Machine-learning estimates, not calculations

* trigonal Ge2As2Te5(0001)/trigonal Pd3P2S8(0001): surrogate r²SCAN+rVV10 interface separation energy 0.2 J/m2
* cubic HfW2(110)/CsCl-type NdHg(110): surrogate r²SCAN+rVV10 interface separation energy 3.2 J/m2
* rhombohedral YOF(01-12)/hexagonal MoSe2(0001): surrogate r²SCAN+rVV10 interface separation energy 0.4 J/m2
* Pnma GdAlO3(001) on P21/m HfSe3(001): surrogate r²SCAN+rVV10 interface separation energy 0.6 J/m2
* c-BN(110)/M-LiTa3O8(110): surrogate r²SCAN+rVV10 interface separation energy 1.5 J/m2
* TiSi2(010) (Cmcm)/rock-salt CdO(100): surrogate r²SCAN+rVV10 (remark: this method failed a lab check: work of separation) interface separation energy 2.3 J/m2
* P63/mmc AlTi4N3(0001) on Fm-3m Ca(111): surrogate r²SCAN+rVV10 interface separation energy 2.3 J/m2
* δ-NbN(100)/monoclinic LaTaO4(001): surrogate r²SCAN+rVV10 (remark: this method failed a lab check: work of separation) interface separation energy 1.1 J/m2
* CsCl-type HoHg(110)/rhombohedral Al2O3(01-12): surrogate r²SCAN+rVV10 (remark: this method failed a lab check: work of separation) interface separation energy 1.7 J/m2
* Fm-3m Cu(110) on P63/mmc Ti(0001): surrogate r²SCAN+rVV10 interface separation energy 4.1 J/m2
* cubic TiN(100)/cubic LaRu2(111): surrogate r²SCAN+rVV10 interface separation energy 1.6 J/m2
* P-4m2 HgCdTe2(100) [zincblende (110)] on P21/c Ca3WO6(010): surrogate r²SCAN+rVV10 interface separation energy 0.5 J/m2